Output of a DFT surrogate for possibly hypothetical materials (not simulated directly)

Rh2SnZr2 (#15) by ML-r²SCAN => intraband plasma frequency 2.36 eV
AuMg2Zn3 (#166) by ML-r²SCAN => intraband plasma frequency 6.46 eV
Sc2ZrGe2 (P4/mbm) by ML-r²SCAN => intraband plasma frequency 2.51 eV
La6Ni6Sc (#191) by ML-r²SCAN => intraband plasma frequency 2.76 eV
Cd12LaPd4 (#204) by ML-r2SCAN+rVV10 => intraband plasma frequency 4.20 eV
Rb3Ag4Cl9 (P4mm) by ML-r2SCAN+rVV10 => intraband plasma frequency 2.13 eV
Al10Sc6Y9 (#123) by ML-r²SCAN => intraband plasma frequency 1.91 eV
Cr4CuLiTe8 (#216) by ML-r²SCAN => intraband plasma frequency 2.14 eV
AlPt6Sn (#123) by ML-r²SCAN => intraband plasma frequency 2.86 eV
Hf3Mn4CuRh4Pb2 (P-3m1) by ML-r²SCAN => intraband plasma frequency 2.80 eV
Rh4Co3 (P-1) by ML-r²SCAN => intraband plasma frequency 4.57 eV
C2Cr15Pt12 (#225) by ML-r²SCAN => intraband plasma frequency 1.79 eV
Al2La3Zn4 (#12) by ML-r²SCAN => intraband plasma frequency 2.86 eV
CoP6Pt9Zn2 (#72) by ML-r²SCAN => intraband plasma frequency 2.79 eV
Ga4Nb (#62) by ML-r²SCAN => intraband plasma frequency 3.21 eV
Sb4ZnIn2 (Cmcm) by ML-r²SCAN => intraband plasma frequency 3.12 eV